Output of a DFT surrogate (not calculations):

With ML-r²SCAN, we obtain for Cu4F3 (#38) a D(EF) of 0.161 per eV per atom.
Calculations on Y8Zn8CrPdO26 (P1) with ML-r2SCAN+rVV10 yield a density of 5.82 g/cm³.